# ML estimates (not calculations)

Q: What does ML-HSE give for a vacant Ca site in CaGeO3 (C2/c) (remark: further charges may be stable)?
A: The (-/0) CTL above the VBM is 1.19 eV.

Q: What does ML-HSE give for Sb vacancy in Sb2S3 (R-3m) (remark: further charges may be stable)?
A: The (-/0) CTL above the VBM is 0.01 eV.